These calculated values have been blurred a little, so none is exact.

The entry for monolayer BiI3 stacked on monolayer PtSTe (remark: this method failed a lab check: barrier for holes) records the approximate r2SCAN+rVV10 with HSE06 band edges hole barrier from the lower sheet into the upper as 1.6 eV.
Approximate r2SCAN+rVV10 with HSE06 band edges hole barrier from the lower sheet into the upper for monolayer ZrSSe stacked on monolayer GaTe (remark: this method failed a lab check: barrier for holes): about 0.77 eV.
Based on approximate r2SCAN+rVV10 with HSE06 band edges, the hole barrier from the lower sheet into the upper for monolayer WSi2N4 stacked on monolayer ZrNCl (remark: this method failed a lab check: barrier for holes) is estimated at -1.8 eV.
The approximate r2SCAN+rVV10 with HSE06 band edges prediction for the hole barrier from the lower sheet into the upper of monolayer WSSe stacked on monolayer PtSe2 (remark: this method failed a lab check: barrier for holes) is about -1.03 eV.
[approximate r2SCAN+rVV10 with HSE06 band edges] The hole barrier from the lower sheet into the upper for monolayer PbBi2Te4 stacked on monolayer HfS3 (remark: this method failed a lab check: barrier for holes) is -1.23 eV.
At the approximate r2SCAN+rVV10 with HSE06 band edges level, the hole barrier from the lower sheet into the upper for Mo0.75W0.25Te2 on PtTe2 (remark: this method failed a lab check: barrier for holes) is about 0.7 eV.
For monolayer W0.5Mo0.5S2 stacked on monolayer MoTeSe (remark: this method failed a lab check: barrier for holes), the approximate r2SCAN+rVV10 with HSE06 band edges hole barrier from the lower sheet into the upper is 0.34 eV.
